AuBaSc3Se6Sn4 in P-3m1 by ML-r²SCAN+rVV10 -> LSPR quality factor −ε′/ε″ (λ = 633 nm) 0.0
CoGa12Y4 in Im-3m by ML-r2SCAN meta-GGA -> LSPR quality factor −ε′/ε″ (λ = 633 nm) 0.1
Mg12AgPdAu4 in Immm by ML-r2SCAN meta-GGA -> LSPR quality factor −ε′/ε″ (λ = 633 nm) 1.5
Y12Mg2InPd9 in Pmmm by ML-r2SCAN meta-GGA -> LSPR quality factor −ε′/ε″ (λ = 633 nm) 0.4
AsGa2Ni8 in Cmmm by ML-r2SCAN meta-GGA -> LSPR quality factor −ε′/ε″ (λ = 633 nm) 0.5
Mg2PdTm in Cmcm by ML-r2SCAN meta-GGA -> LSPR quality factor −ε′/ε″ (λ = 633 nm) 0.6
As2Pt2SbY in P63/mmc by ML-r2SCAN meta-GGA -> LSPR quality factor −ε′/ε″ (λ = 633 nm) 0.1
Mg2Zr2CuAgAu2 in P-4m2 by ML-r2SCAN meta-GGA -> LSPR quality factor −ε′/ε″ (λ = 633 nm) 0.1
GaMo12Rh3 in Pmmm by ML-r2SCAN meta-GGA -> LSPR quality factor −ε′/ε″ (λ = 633 nm) 0.2
Co5Mn in Cmmm by ML-r2SCAN meta-GGA -> LSPR quality factor −ε′/ε″ (λ = 633 nm) 0.2
Al2C4Ni2Ta in I-42m by ML-r2SCAN meta-GGA -> LSPR quality factor −ε′/ε″ (λ = 633 nm) 0.0
NbPdPt6 in Fmmm by ML-r2SCAN meta-GGA -> LSPR quality factor −ε′/ε″ (λ = 633 nm) 0.3
Ce7Ni3 in P63mc by ML-r2SCAN meta-GGA -> LSPR quality factor −ε′/ε″ (λ = 633 nm) 0.3
Ba2Mg5Y3Zn2 in I4/mmm by ML-r2SCAN meta-GGA -> LSPR quality factor −ε′/ε″ (λ = 633 nm) 0.3
NiRuZnGa in Pmmm by ML-r2SCAN meta-GGA -> LSPR quality factor −ε′/ε″ (λ = 633 nm) 0.1
AlPd3 in Pmmn by ML-r2SCAN meta-GGA -> LSPR quality factor −ε′/ε″ (λ = 633 nm) 0.4
AgIn4Mo5 in C2/m by ML-r2SCAN meta-GGA -> LSPR quality factor −ε′/ε″ (λ = 633 nm) 0.0
NbRu4Zn5 in P4/mmm by ML-r2SCAN meta-GGA -> LSPR quality factor −ε′/ε″ (λ = 633 nm) 0.1
In2Rh3Ti2 in R-3m by ML-r2SCAN meta-GGA -> LSPR quality factor −ε′/ε″ (λ = 633 nm) 0.0
Ni9Pt12SbZn2 in P4/mmm by ML-r2SCAN meta-GGA -> LSPR quality factor −ε′/ε″ (λ = 633 nm) 0.4
La3Ag7Ni4 in C2/m by ML-r2SCAN meta-GGA -> LSPR quality factor −ε′/ε″ (λ = 633 nm) 0.2
Al5Ca5Sn in P-6m2 by ML-r2SCAN meta-GGA -> LSPR quality factor −ε′/ε″ (λ = 633 nm) 0.1
CaF4Ga4 in I4/mmm by ML-r2SCAN meta-GGA -> LSPR quality factor −ε′/ε″ (λ = 633 nm) 0.6
Al2Hf in Fd-3m by ML-r2SCAN meta-GGA -> LSPR quality factor −ε′/ε″ (λ = 633 nm) 0.0
Mn3N4Ti in Pm-3m by ML-r2SCAN meta-GGA -> LSPR quality factor −ε′/ε″ (λ = 633 nm) 0.2
AgGa3La2Ni4 in P-4m2 by ML-r2SCAN meta-GGA -> LSPR quality factor −ε′/ε″ (λ = 633 nm) 0.3
Ta4GaB2S in P-6m2 by ML-r2SCAN meta-GGA -> LSPR quality factor −ε′/ε″ (λ = 633 nm) 0.0
CsPd4Sc5 in P4/mmm by ML-r2SCAN meta-GGA -> LSPR quality factor −ε′/ε″ (λ = 633 nm) 0.5
Ag3Se4 in C2/m by ML-r2SCAN meta-GGA -> LSPR quality factor −ε′/ε″ (λ = 633 nm) 0.2
InTa3 in P4/mmm by ML-r2SCAN meta-GGA -> LSPR quality factor −ε′/ε″ (λ = 633 nm) 0.0
Ti8Ta2Rh in C2/m by ML-r2SCAN meta-GGA -> LSPR quality factor −ε′/ε″ (λ = 633 nm) 0.1
Al2RhIn5 in Cmcm by ML-r2SCAN meta-GGA -> LSPR quality factor −ε′/ε″ (λ = 633 nm) 0.7